Surrogate-model predictions

With ML-predicted r²SCAN+rVV10, we obtain for the interface between Na(110) and NaTaO3(010) (remark: this method failed a lab check: a work of adhesion's change between two substrates) a work of separation W_sep of 0.72 J/m2. Calculations on the TaP(103) [I4_1md]/Al2O3(01-12) [R-3c] interface with ML-predicted r²SCAN+rVV10 (remark: this method failed a lab check: work of separation) yield a work of separation W_sep of 0.7 J/m2. With ML-predicted r²SCAN+rVV10, we obtain for the Ag(110) [Fm-3m]/YGe3(001) [Cmcm] interface a work of separation W_sep of 1.61 J/m2. Calculations on the SiTe2(10-10) [P-3m1]/PmPo(100) [Fm-3m] interface with ML-predicted r²SCAN+rVV10 yield a work of separation W_sep of 1.07 J/m2.